Wherever a method is named below, the value is a machine-learned estimate of what it would give, not a calculation or measurement. Some random noise has been added.

Method: surrogate DFT-HSE06; property: binding energy (positive if they attract) (between neutral defects); structure: the As_O–Mn_Si center in sinoite (Si2N2O); value: about 2.4 eV.
System: As on Si's site next to interstitial Al in 3C-SiC (F-43m); functional: surrogate DFT-HSE06; E_bind for neutral defects (positive means attraction): 0.3 eV.
Surrogate DFT-HSE06 binding energy for neutral defects (positive means attraction) for the Bi–Pt complex (Bi_Ge–Pt_i) in zinc-blende Si0.5Ge0.5 (atomically ordered alloy): 0.38 eV.
[surrogate r2SCAN+rVV10] The impurity-modified work of separation for a film of Zn(0001) on CrB-structured TaB(111) with B at 3/4 monolayer coverage at the interface (remark: this method has passed no lab check, and failed one on pairs that react) is 1.52 J m-2.
If surrogate DFT-r2SCAN is used for the CoAl(110)/γ-LiAlO2-structured LiAlO2(100) interface with an amount of B equivalent to 0.56 ML (remark: not checked against measurements), the resulting separation energy per unit area (after relaxation, impurity kept on the side that minimizes the energy) is 0.22 J m-2.
We consider Ta on Ge's site next to interstitial Cr in diamond-cubic Ge (Fd-3m), for which the surrogate DFT-HSE06 pairing energy (energy released on pairing) for neutral defects is about 1.8 eV.
With the surrogate DFT-r2SCAN functional, the interfacial work of separation for K(110)/Ta-terminated TaN(0001) (tungsten carbide type) with C impurities at 4.2e14 cm⁻² between film and substrate (remark: not checked against measurements) works out to 1.5 J m-2.
Surrogate DFT-HSE06 puts the binding energy Eb (positive = bound) for neutral pair from neutral constituents for a complex of Sc at an interstitial site and the N self-interstitial (Sc_i–N_i) in wurtzite GaN at 3.46 eV.
If surrogate DFT-HSE06 is used for the S-P pair (S<sub>i</sub>–P<sub>O</sub>) in C-type yttria, the resulting binding energy (positive if they attract) (between neutral defects) is 2.8 eV.
Property: binding energy of the complex for neutral defects (energy released on pairing); system: a Pt–Cu defect pair (Pt<sub>Ge</sub>–Cu<sub>i</sub>) in Ge (germanium); surrogate DFT-HSE06 value: 1.28 eV.
